{"compound": "Ta2AlC (0001) (P6_3/mmc) contact to HfGeTe4 (010) (Cmc2_1)", "method": "ML-r2SCAN+rVV10 with HSE06 band edges", "remark": "this method failed a lab check", "E_c − E_F at the interface [eV]": 0.27}
{"compound": "R-3m Sb2Te3(0001) on Pbcn CaNb2O6(010)", "method": "ML-r2SCAN+rVV10 with HSE06 band edges", "valence band offset ΔE_v (positive if lower in CaNb2O6) [eV]": 3.59}
{"compound": "SrPd5 (10-10) (P6/mmm) contact to Bi2Se3O10 (100) (C2/c)", "method": "ML-r2SCAN+rVV10 with HSE06 band edges", "remark": "this method failed a lab check", "E_c − E_F at the interface [eV]": 1.25}
{"compound": "AgBiS4Zr", "space_group": "Imma, #74", "method": "ML-r2SCAN", "effective mass of holes [m_0]": 0.62}